Surrogate-model predictions

GaN, Nb_Ga-Hf_Ga pair / estimated HSE / E_bind (energy cost of separating the pair) for Hf_Ga (q = +1) + Nb_Ga (q = 0) + e⁻ -> (Hf_Ga-Nb_Ga) (q = 0) 0.34 eV
beta-Si3N4 in P63/m, P_Si-N_Si pair / ML-predicted HSE / E_bind (energy cost of separating the pair) for Fermi energy at the conduction band edge -1.27 eV
corundum (Al2O3), Na_i-Ca_Al pair / surrogate HSE / E_bind (energy cost of separating the pair) for Ca_Al (q = +1) + Na_i (q = +1) -> (Ca_Al-Na_i) (q = +2) 0.08 eV
Si, N_i-B_Si pair / estimated HSE / E_bind (energy cost of separating the pair) for B_Si (q = -1) + N_i (q = +1) -> (B_Si-N_i) (q = 0) 1.24 eV
h-BN in P63/mmc, O_i-Hf_B pair / ML-predicted HSE / E_bind (energy cost of separating the pair) for Hf_B (q = +1) + O_i (q = 0) -> (Hf_B-O_i) (q = +1) 1.32 eV
monoclinic HfO2, Ta_Hf-Si_O pair / ML-HSE / E_bind (energy cost of separating the pair) for Si_O (q = -2) + Ta_Hf (q = -1) -> (Si_O-Ta_Hf) (q = -3) 0.38 eV
GaAs, vanadium interstitial neighboring the lithium interstitial / ML-estimated HSE / E_bind (energy cost of separating the pair) for Fermi energy at the conduction band edge 0.36 eV
4H-SiC, K_i-Al_C pair / ML-predicted HSE / E_bind (energy cost of separating the pair) for Al_C (q = +1) + K_i (q = +1) -> (Al_C-K_i) (q = +2) 0.15 eV